Calculated results with some random noise added

## AlN, interstitial S diffusion, neutral charge state
approximate hybrid DFT (HSE06) results
E_m (3D): 0.79 eV

## SnO2 [P42/mnm], Sr migration by the vacancy mechanism, rutile, on Sn's site, paired with a vacancy of Sn, charge -6
approximate hybrid DFT (HSE06) results
remark: The guest and the vacancy have formal charges of one sign, so they may repel, and be kept together only by the definition
E_m (3D): 2.57 eV

## bulk 2H-WS2 [#194], interstitial Cr diffusion, 1+ charge state, unpaired electrons: 5
approximate DFT (r2SCAN) results
E_m in the (0 0 1) plane: 0.89 eV

## ZnSe, interstitial Ga diffusion, 1+ charge state
approximate DFT (r2SCAN) results
E_m (3D): 0.8 eV

## ZnTe, interstitial P diffusion, 1- charge state
approximate DFT (r2SCAN) results
remark: The final single points moved r2SCAN's barrier by -0.15 eV, so it depends on the k-points, or on which electronic state a run finds
E_m (along [1 0 -1] and possibly other directions): 0.55 eV

## Au, diffusion of the Ta_Au-V_Au complex
approximate DFT (r2SCAN) results
E_m (3D): 1.66 eV

## orthorhombic YF3 [#62], interstitial Ni diffusion, 2+ charge state, unpaired electrons: 2
approximate DFT (r2SCAN) results
[0 1 0] migration barrier: 1.41 eV

## GaN, interstitial Ca diffusion, 2+ charge state
approximate DFT (r2SCAN) results
E_m in the (0 0 1) plane: 1.29 eV

## LiTaO3 [R3c], N migration by the vacancy mechanism, rhombohedral, on O's site, paired with a vacancy of O, charge +1
approximate hybrid DFT (HSE06) results
E_m in the (0 0 1) plane: 1.96 eV

## zircon-type ZrSiO4 [#141], diffusion of the S_O-V_O complex, neutral charge state
approximate DFT (r2SCAN) results
remark: At the highest saddle the closed shell isn't the lowest electronic state
E_m (3D): 4.13 eV

## Ge, interstitial W diffusion, neutral charge state
approximate hybrid DFT (HSE06) results
remark: At the highest saddle the closed shell isn't the lowest electronic state; If the spin changes on the way, to 2 unpaired electrons, the barrier in r2SCAN in the smaller cell could be as low as 0.76 eV; If the spin changes on the way, to 4 unpaired electrons, the barrier in r2SCAN in the smaller cell could be as low as 0.84 eV
E_m (3D): 1.19 eV

## rhombohedral LaAlO3 [#167], interstitial P diffusion, 1- charge state
approximate DFT (r2SCAN) results
remark: r2SCAN's barrier changed by -0.32 eV from the smaller supercell to the larger, so it may not be converged in the cell's size
E_m (3D): 1.43 eV

## HfO2 [Pca21], Mn migration by the interstitial mechanism, polar orthorhombic, charge 0, unpaired electrons: 1
approximate DFT (r2SCAN) results
remark: If the spin changes on the way, to 3 unpaired electrons, the barrier in r2SCAN could be as low as 1.61 eV; If the spin changes on the way, to 3 unpaired electrons, the barrier in HSE06 could be as low as 1.47 eV
[0 0 1] migration barrier: 2.13 eV

## fluorite-type CaF2 [#225], interstitial N diffusion, 1+ charge state, unpaired electrons: 2
approximate DFT (r2SCAN) results
E_m (3D): 0.71 eV

## β-Si3N4 [#176], interstitial Zr diffusion, 2+ charge state, unpaired electrons: 2
approximate hybrid DFT (HSE06) results
[0 0 1] migration barrier: 0.46 eV

## BN [F-43m], Zr migration by the vacancy mechanism, zinc-blende, on B's site, paired with a vacancy of B, charge -2
approximate DFT (r2SCAN) results
E_m (3D): 5.45 eV